Neither calculated nor measured, every value below is a machine-learned model's estimate of what the named method would find. Some random noise has been added.

Checked the estimated r2SCAN bulk-to-interface segregation energy for the B_Si substitutional defect at the junction of ScB2 (relaxed from COD 1510831) and SiGe(001) (remark: an idealized interface) and got -0.6 eV.
Property: interface segregation energy (referenced to the dopant inside the semiconductor, negative if the best interface site attracts it); system: the Li_i defect at the interface of TiSi (FeB type) on Ge(110) (remark: an idealized interface); estimated r2SCAN value: about -0.9 eV.
At the estimated r2SCAN level, the interface segregation energy (lowest-energy interface site minus semiconductor bulk site) for an extra Pd atom between lattice sites at the junction of Al and SiGe(110) (remark: an idealized interface) is -2.3 eV.
We consider a single Ni interstitial sitting between the Ru2Si film and the Ge(110) surface (remark: an idealized interface), for which the estimated r2SCAN segregation energy (best interface site versus semiconductor bulk, negative values favour pile-up) is -2.0 eV.
Question: For a substitutional Se atom at the buried interface of ScGe-covered Si(001) (remark: an idealized interface), what is the bulk-to-interface segregation energy in estimated r2SCAN? Answer: -3.8 eV.
